Formula & Symmetry & Functional & κL (avg., isotopically pure, 300 K, r2SCAN-BTE) [W/(m K)] \\
\hline
trigonal MnZn4S5 & No. 156 & ML-r2SCAN+rVV10 & 22.9 \\